Approximate values: calculated results with some random noise added.

The VBO (FeP2 relative to GaSe) that approximate r2SCAN+rVV10 with HSE06 band edges assigns to the Pnnm FeP2(010)/P63/mmc GaSe(0001) heterointerface is about -0.62 eV.
[approximate r2SCAN meta-GGA] The migration energy barrier along the [0 1 0] direction for diffusion of the Sc_Ga-V_Ga complex in gallium sesquioxide (C2/m, no. 12, β-phase, charge state -3) (remark: r2SCAN's barrier changed by -0.47 eV from the smaller supercell to the larger, so it may not be converged in the cell's size) is 2.1 eV.
For reference, the approximate HSE06 + SOC VBO (In0.6875Al0.0625Ga0.25As relative to In0.75Al0.25As0.9375P0.0625) for the In0.6875Al0.0625Ga0.25As/In0.75Al0.25As0.9375P0.0625 interface, pseudomorphic on InP(001) is 0.15 eV.
The approximate HSE06 hybrid DFT number for the complex binding energy for EF at the CBM (energy released on pairing) of substitutional Nb on the Zr site neighboring substitutional F on the O site in monoclinic zirconium(IV) oxide is 0.14 eV.
In the approximate HSE06 + SOC description of the P-on-Si substitution with 1 Ti, 3 Ge and 1 Si neighbours at the a-Ti0.33(Si,Ge)0.67-on-Si0.5Ge0.5 contact (layer 2, site 3, sample 4), the segregation energy relative to the bulk is -0.19 eV.
Entry for α-FeSi2 on Si(110), with Li segregation (remark: this method failed its lab check): approximate r2SCAN with HSE06 band edges hole Schottky barrier = about 1.2 eV.
Using approximate r2SCAN+rVV10 with HSE06 band edges, we find that the VBO (BiI3 relative to MoSi2N4) for a MoSi2N4/BiI3 van der Waals heterostructure (remark: this method failed a lab check: barrier for holes) is -0.85 eV.
Turning to Fm-3m BaO(100) contacted by Pnma Co2Si(001) (remark: this method failed a lab check: a barrier's change between two metals on one substrate), the approximate r2SCAN+rVV10 with HSE06 band edges hole Schottky barrier amounts to 2.00 eV.
With the approximate r2SCAN+rVV10 with HSE06 band edges functional, the VBO (SnO2 relative to SrO2) for the P42/mnm SnO2(100)/I4/mmm SrO2(001) heterointerface works out to about -2.33 eV.
Approximate HSE06 hybrid DFT complex binding energy for (Cu_Zn–Li_Zn) (q = 0) formed from Cu_Zn (q = +1) + Li_Zn (q = -1) (energy released on pairing) for substitutional Li on the Zn site neighboring substitutional Cu on the Zn site in zinc monoxide (remark: Li_Zn probably holds its hole too weakly here): 0.72 eV.
Approximate HSE06 (Ansatz, on a learned potential's structure, coarse mesh) puts the segregation energy per defect for the Mo Σ5(310) GB with two S interstitials (sites 1 and 3) at -2.44 eV.
Approximate HSE06 hybrid DFT | S in place of As at the interface of In0.5Al0.5As on In0.5Ga0.5As(001) (1.44×10¹⁴ per cm²) | segregation energy E_seg from the In0.5Al0.5As interior | about -0.03 eV
The approximate r2SCAN+rVV10 with HSE06 band edges result for the VBO (HfS2 relative to MoSe2) of MoSe2 on HfS2 (remark: this method failed a lab check: barrier for holes) is about -1.32 eV.
When the N-doped Co Σ3(111) grain boundary (tight substitutional site, 4-fold cell) is treated with approximate r2SCAN (Ansatz), the segregation energy per defect is 0.3 eV.
Applied to ruthenium containing dissolved nitrogen at 400 kelvin, approximate r2SCAN meta-GGA gives the Gibbs free energy of grain boundary segregation as -1.33 eV.
